- AuSbS3 [P21/c]: ML-r2SCAN meta-GGA formation energy from the elements -0.11 eV/atom
- F8FeV3Zn2 [R-3m, rhombohedral]: ML-r²SCAN+U CBM effective mass 0.67 m_e
- Ag3Sn on an O-terminated diamond(001) substrate: ML-r²SCAN with HSE06 band edges (remark: this method failed a lab check) electron injection barrier 2.96 eV
- CdF6Pd [R-3, rhombohedral]: ML-r²SCAN+U shear modulus G 17.3 GPa
- GaHgSbTe [R3m, rhombohedral], H interstitial defect: an ML model of the study of a defect (r²SCAN+rVV10, against HSE06's band edges) (remark: further charges may be stable) defect formation energy at mid-gap under the most favorable growth conditions 1.41 eV
- ML WS2/Si0.5Ti0.5O1.71N0.19 interface: ML-r²SCAN with hybrid band edges (remark: a learned potential made the glass; this method failed a lab check) electron tunneling barrier 0.68 eV
- Sc14Al21WN37 [I-42m], interstitial Sc: ML-r²SCAN with HSE06 band edges (remark: further charges may be stable) charge-state transition level (0/1-) referenced to the VBM 3.47 eV
- AlBeLiMgTe4 [I-4, tetragonal]: ML-r²SCAN+rVV10 CBM effective mass 0.44 m_e
- Ba3MgNb2O9 (barium magnesium niobate) [P-3m1, trigonal], Mg-site Co: ML-r²SCAN with HSE06 band edges (remark: further charges may be stable) charge-state transition level (0/1-) referenced to the VBM 3.69 eV
- Na4CoPdC12 [P4/mmm]: ML-HSE06 hybrid DFT (remark: without LO-TO splitting) highest optical phonon frequency at Γ 2109 cm-1
- Ag5Ba12Mg [Amm2, orthorhombic]: ML-r2SCAN meta-GGA formation energy from the elements -0.11 eV/atom
- amorphous (SiO2)0.621(Sc2O3)0.269(La2O3)0.11: an ML model of a learned potential ρ_mass 3.64 g/cc
- Fe2C2Sn [R-3m]: ML-r2SCAN meta-GGA bulk modulus 140 GPa
- Li5ZrAs3 [C2/c], (11-2) surface: ML-r2SCAN meta-GGA E_surf 0.54 J/m²
- ZrTa4Mo3C8 [Pmn21]: ML-r2SCAN meta-GGA ρ(300 K) 61 micro-ohm cm
- amorphous SiO2–HfO2 dielectric stack incorporating a layer of Ga–Pa–O with cation fractions of 50% Ga and 50% Pa: ML-r2SCAN meta-GGA (remark: a learned potential made the glass; this method failed a lab check; the HfO2 is largely crystalline) shift in threshold voltage -0.034 V
- As2SeTe2 [R-3m, rhombohedral], As–Te antisite pair, charge: 0: ML-r²SCAN+rVV10 antisite pair formation energy (nearby sites) 0.68 eV
- Cs2Te (cesium telluride) [Pnma, orthorhombic], Te-site F: an ML model of the study of a defect (r²SCAN+rVV10, against HSE06's band edges) (remark: further charges may be stable) defect formation energy at mid-gap under the most favorable growth conditions 0.41 eV
- amorphous Si0.79Mg0.11B0.1O0.6N0.83: ML-r²SCAN+rVV10 (remark: a learned potential made the glass) mass density ρm 2.74 g/cc
- La6Co2C [C2/m], (10-1) surface: ML-r²SCAN+rVV10 E_vac − EF 2.72 eV
- amorphous Ga76Sc18La6 oxide: ML-r2SCAN meta-GGA (remark: a learned potential made the glass) formation energy -2.56 eV/atom
- CuGeLiS4Zn [I-4, tetragonal], S monovacancy: ML-r²SCAN+rVV10 with HSE06 band edges (remark: further charges may be stable) charge-state transition level (0/1-) referenced to the VBM 2.10 eV
- Ba8P5F [I-4]: ML-r²SCAN+rVV10 effective mass (holes) 1.07 m_e
- NaYF4 (sodium yttrium fluoride) [P31m, trigonal]: ML-HSE06 hybrid DFT high-frequency relative permittivity 2.15